Rough figures, taken from calculations and perturbed at random.

[approximate HSE06 + spin-orbit coupling] The ΔE<sub>v</sub> (Si relative to Si<sub>0.84375</sub>Ge<sub>0.15625</sub>) for a silicon/Si<sub>1−x</sub>Ge<sub>x</sub> (x = 0.15625) heterostructure on a (001) Si<sub>0.75</sub>Ge<sub>0.25</sub> substrate is 0.1 eV.
Approximate HSE06 + spin-orbit coupling ΔE<sub>v</sub> (In<sub>0.75</sub>Al<sub>0.1875</sub>Ga<sub>0.0625</sub>As<sub>0.625</sub>Sb<sub>0.375</sub> relative to In<sub>0.25</sub>Al<sub>0.1875</sub>Ga<sub>0.5625</sub>Sb) for an In<sub>0.75</sub>Al<sub>0.1875</sub>Ga<sub>0.0625</sub>As<sub>0.625</sub>Sb<sub>0.375</sub>/In<sub>0.25</sub>Al<sub>0.1875</sub>Ga<sub>0.5625</sub>Sb heterostructure on a (110) GaSb substrate: about -0.4 eV.
Using approximate dielectric-dependent hybrid + spin-orbit coupling, we find that the ΔE<sub>v</sub> (CaZrO<sub>3</sub> relative to Ba<sub>0.5</sub>Ca<sub>0.5</sub>HfO<sub>3</sub>) for a calcium zirconate/Ba<sub>x</sub>Ca<sub>1−x</sub>HfO<sub>3</sub> (x = 0.5) heterostructure on a (001) CaZrO<sub>3</sub> substrate is about -0.14 eV.
The predicted ΔE<sub>v</sub> (In<sub>0.5</sub>Ga<sub>0.5</sub>As relative to Al<sub>0.5625</sub>Ga<sub>0.4375</sub>P<sub>0.375</sub>Sb<sub>0.625</sub>) for an In<sub>x</sub>Ga<sub>1−x</sub>As (x = 0.5)/Al<sub>0.5625</sub>Ga<sub>0.4375</sub>P<sub>0.375</sub>Sb<sub>0.625</sub> heterostructure on a (001) InP substrate, using approximate HSE06 + spin-orbit coupling, is about -0.27 eV.
For the ΔE<sub>v</sub> (ZnS<sub>0.8125</sub>Te<sub>0.1875</sub> relative to Zn<sub>0.6875</sub>Mg<sub>0.3125</sub>S) of ZnS0.8125Te0.1875/Zn0.6875Mg0.3125S on Zn0.6875Mg0.3125S(110), approximate HSE06 + spin-orbit coupling yields about 1.00 eV.
Result for an In<sub>0.625</sub>Al<sub>0.375</sub>As<sub>0.5</sub>P<sub>0.5</sub>/indium phosphide heterostructure on a (001) InP substrate, approximate HSE06 + spin-orbit coupling level, ΔE<sub>v</sub> (In<sub>0.625</sub>Al<sub>0.375</sub>As<sub>0.5</sub>P<sub>0.5</sub> relative to InP): 0.13 eV.
Approximate HSE06 + spin-orbit coupling ΔE<sub>v</sub> (In<sub>0.625</sub>Ga<sub>0.375</sub>As relative to Al<sub>0.625</sub>Ga<sub>0.375</sub>As<sub>0.25</sub>Sb<sub>0.75</sub>) for an In<sub>x</sub>Ga<sub>1−x</sub>As (x = 0.625)/Al<sub>0.625</sub>Ga<sub>0.375</sub>As<sub>0.25</sub>Sb<sub>0.75</sub> heterostructure on a (001) InP substrate: -0.24 eV.
Next is an Al<sub>x</sub>Ga<sub>1−x</sub>Sb (x = 0.375)/Al<sub>x</sub>Ga<sub>1−x</sub>Sb (x = 0.1875) heterostructure on a (001) GaSb substrate, where approximate HSE06 + spin-orbit coupling puts the ΔE<sub>v</sub> (Al<sub>0.375</sub>Ga<sub>0.625</sub>Sb relative to Al<sub>0.1875</sub>Ga<sub>0.8125</sub>Sb) at -0.3 eV.
The approximate dielectric-dependent hybrid + spin-orbit coupling result for the ΔE<sub>v</sub> (β-Al<sub>1.5</sub>In<sub>0.5</sub>O<sub>3</sub> relative to β-Al<sub>1.25</sub>In<sub>0.5</sub>Ga<sub>0.25</sub>O<sub>3</sub>) of a β-(Al<sub>x</sub>In<sub>1−x</sub>)<sub>2</sub>O<sub>3</sub> (x = 0.75)/β-Al<sub>1.25</sub>In<sub>0.5</sub>Ga<sub>0.25</sub>O<sub>3</sub> heterostructure on a (001) β-Ga<sub>2</sub>O<sub>3</sub> substrate (remark: this method failed a lab check: barrier for holes) is -0.41 eV.
If approximate dielectric-dependent hybrid + spin-orbit coupling is used for BiAl0.75Sc0.25O3/AgSbO3 on AgSbO3(001), the resulting ΔE<sub>v</sub> (BiAl<sub>0.75</sub>Sc<sub>0.25</sub>O<sub>3</sub> relative to AgSbO<sub>3</sub>) is about 0.3 eV.
Property: ΔE<sub>v</sub> (Hg<sub>0.125</sub>Zn<sub>0.8125</sub>Cd<sub>0.0625</sub>S<sub>0.4375</sub>Te<sub>0.5625</sub> relative to Zn<sub>0.375</sub>Cd<sub>0.625</sub>S<sub>0.4375</sub>Se<sub>0.375</sub>Te<sub>0.1875</sub>); system: a Hg<sub>0.125</sub>Zn<sub>0.8125</sub>Cd<sub>0.0625</sub>S<sub>0.4375</sub>Te<sub>0.5625</sub>/Zn<sub>0.375</sub>Cd<sub>0.625</sub>S<sub>0.4375</sub>Se<sub>0.375</sub>Te<sub>0.1875</sub> heterostructure on a (001) InP substrate; approximate HSE06 + spin-orbit coupling value: about 0.46 eV.
